Approximate values from a learned model for real and hypothetical materials (not calculations)

With ML-r²SCAN, we obtain for Sr2Cu4GaPd3 (P-4m2, No. 115) a ρλ along the worst axis of 25 ×10⁻¹⁶ Ω m².